Rough figures, taken from calculations and perturbed at random

Crystal	Space group	Case	Functional	Remark	E_bind (neutral defects, positive if bound) [eV]
o-hafnium(IV) oxide	Pca21	Va_Hf-Ti_Hf complex	approximate HSE06	the host may rearrange around Ti_Hf–v_Hf(0); Ti_Hf–v_Hf can rearrange into a lower defect; v_Hf(0) can rearrange into a lower defect; the host may rearrange around v_Hf(0); v_Hf can rearrange into a lower defect	0.4